Crystal  Theory  Remark  Valence band offset of In0.8125Ga0.1875As with respect to GaP0.5Sb0.5 [eV]
In0.8125Ga0.1875As/GaP0.5Sb0.5 on In0.5Ga0.5As(110)  ML-HSE06 + SOC  this method failed a lab check  -0.1